Calculated results with some random noise added

crystal  space group  case  method  remark  result
wurtzite ZnO  P63mc  Cu on Zn's site next to Li on Zn's site  approximate HSE06  Li_Zn probably holds its hole too weakly here  reaction energy gain for Cu_Zn(+1) + Li_Zn(-1) → Cu_Zn–Li_Zn(0) 0.46 eV
low quartz (SiO2)  -  B on Si's site next to interstitial Cu  approximate HSE06  -  complex binding energy for total charge 0 1.84 eV
bixbyite Y2O3  -  Hf on Y's site next to Zr on Y's site  approximate HSE06  -  equilibrium binding energy at the host's own trapped hole's level -0.16 eV
hexagonal BN  -  C on N's site next to a vacancy of N  approximate HSE06  C_N–v_N(0) has rearranged away from the named sites  neutral complex dissociation energy 3.16 eV
4H-SiC  -  Be atom occupying a Si site paired with a S atom occupying a C site  approximate HSE06  -  binding energy for E_F pinned at mid-gap 3.56 eV
monoclinic HfO2  P21/c  Nb at a site normally held by Hf and substitutional Lu on the Hf site on neighbouring sites  approximate HSE06  -  stabilization energy of the pair in Lu_Hf(-1) + Nb_Hf(-1) → Lu_Hf–Nb_Hf(-2) -0.55 eV
wurtzite BeO  P63mc  vacancy of Be next to a vacancy of O  approximate HSE06  v_Be–v_O(-4) is lower with its parts further apart; v_Be–v_O(-4) may not be converged  binding energy (positive if they attract) (v_Be(-2) + v_O(-2) → v_Be–v_O(-4)) -2.01 eV
cubic BAs  F-43m  Si-on-As substitution with the Si_B substitutional defect as its nearest neighbour  approximate HSE06  -  fixed-charge binding energy for Si_As(-1) + Si_B(+1) → Si_As–Si_B(0) 0.79 eV
silicon  -  In_Si-Fe_i complex  approximate HSE06  -  binding energy (positive if they attract) (In_Si(0) + Fe_i(+1) → In_Si–Fe_i(+1)) 0.92 eV
wurtzite AlN  -  complex of Ca in place of one Al atom and Si on the Al site  approximate HSE06  -  binding energy, neutral complex from neutral partners 5.34 eV
hafnon, HfSiO4  -  La on Hf's site next to P on Si's site  approximate HSE06  -  complex binding energy for total charge +1 0.28 eV
wurtzite GaN  -  S on N's site next to Sn on Ga's site  approximate HSE06  -  complex binding energy, S_N(+1) + Sn_Ga(+1) → S_N–Sn_Ga(+2) -1.32 eV
Hf0.5Zr0.5O2 in hafnia's polar orthorhombic form, with Hf and Zr in alternate (001) planes  -  Al on the Hf sublattice directly beside one Y atom in place of a host Zr atom  approximate HSE06  -  binding energy (positive if they attract) (Al_Hf(-1) + Y_Zr(-1) → Al_Hf–Y_Zr(-2)) -0.39 eV
C  Fd-3m  sulfur replacing a carbon atom beside magnesium at a carbon site  approximate HSE06  -  binding energy for Mg_C(-2) + S_C(0) → Mg_C–S_C(-2) 1.7 eV
bixbyite In2O3  Ia-3  Ga on In's site next to interstitial F  approximate HSE06  Ga_In–F_i can rearrange into a lower defect; F_i can rearrange into a lower defect  binding energy with the Fermi level at mid-gap 0.04 eV
monoclinic ZrO2  -  complex of a Ga atom occupying a Zr site and substitutional Hf on the Zr sublattice  approximate HSE06  the host may rearrange around Ga_Zr–Hf_Zr(+1); the host may rearrange around Ga_Zr(+1)  binding energy for Ga_Zr(+1) + Hf_Zr(0) → Ga_Zr–Hf_Zr(+1) 0.02 eV
alpha-Al2O3  R-3c  Mg in place of one Al atom next to an Y atom occupying an Al site  approximate HSE06  -  E_B (neutral) 0.05 eV
In0.5Ga0.5As, with In and Ga in alternate (001) planes (the real alloy is mostly random)  -  indium vacancy beside tellurium in place of one arsenic atom  approximate HSE06  v_In can rearrange into a lower defect  fixed-charge binding energy (q = 0) 0.93 eV
zinc-blende GaAs  -  first-neighbour pair formed by As at a site normally held by Ga and substitutional Zn on the Ga site  approximate HSE06  -  charge-conserving binding energy for As_Ga(+1) + Zn_Ga(-1) → As_Ga–Zn_Ga(0) 0.66 eV
β-Ga2O3  C2/m  substitutional Zn on the Ga site and Ca occupying one Ga site on neighbouring sites  approximate HSE06  -  pair binding energy (Ca_Ga(-1) + Zn_Ga(-1) → Ca_Ga–Zn_Ga(-2)) -0.22 eV
rhombohedral LaAlO3  -  Si on Al's site next to a vacancy of Al  approximate HSE06  the host may rearrange around Si_Al–v_Al(0)  binding energy with pair and constituents neutral 4.41 eV
crystalline InGaZnO4, with Ga and Zn ordered in rows  -  Al on Ga's site next to Al on Zn's site  approximate HSE06  -  binding energy (attraction positive) for Al_Ga(0) + Al_Zn(+1) → Al_Ga–Al_Zn(+1) -0.21 eV
cubic GaP  -  first-neighbour pair formed by the Si_Ga substitutional defect and O substituting for P  approximate HSE06  -  fixed-charge binding energy for O_P(+1) + Si_Ga(+1) → O_P–Si_Ga(+2) -0.19 eV
litharge-type SnO  -  F on O's site next to K on Sn's site  approximate HSE06  -  energy released by the reaction F_O(+1) + K_Sn(-1) → F_O–K_Sn(0) 0.7 eV
hexagonal La2O3  P-3m1  nearest-neighbor pair of Zr at a La site and N in place of one O atom  approximate HSE06  the host may rearrange around N_O–Zr_La(+5); N_O–Zr_La(+5) may not be converged; N_O(+4) may not be converged  energy released by the reaction N_O(+4) + Zr_La(+1) → N_O–Zr_La(+5) 0.31 eV
2H-MoS2  P63/mmc  nearest-neighbor pair of a Re_Mo substitution and F substituting for S  approximate HSE06  the donor level of Re_Mo is probably too deep  binding energy for E_F pinned at mid-gap 0.48 eV
MgO  Fm-3m  Ti replacing a Mg atom paired with an O vacancy  approximate HSE06  -  pair binding energy at total charge +3 -1.18 eV
zinc-blende ZnS  -  Ag on the Zn site paired with a vacancy on the Zn site  approximate HSE06  the host may rearrange around Ag_Zn–v_Zn(0); Ag_Zn–v_Zn can rearrange into a lower defect  binding energy of the 0 complex 0.68 eV